{"compound": "Pm-3m BaNbO3(100)/Fm-3m Xe(110) junction", "method": "ML-r2SCAN+rVV10", "remark": "this method failed a lab check", "work of separation [J/m²]": 0.23}